Cs2LiCl3 (Cmcm), (010) surface / ML-r2SCAN / surface energy 0.14 J/m²
rhombohedral CaZn<sub>2</sub>O<sub>3</sub> (R3m) / ML-r2SCAN (remark: without LO-TO splitting) / highest phonon wavenumber at q = 0 (without LO–TO splitting) 570 cm⁻¹
SrAuGa6 (P4/mmm) / ML-r2SCAN / heat of formation -0.40 eV atom⁻¹
crystalline VC–amorphous HfSiO<sub>4</sub> interface / ML-r2SCAN (remark: a learned potential made the glass) / work per unit area to separate the interface without relaxation 0.71 J/m²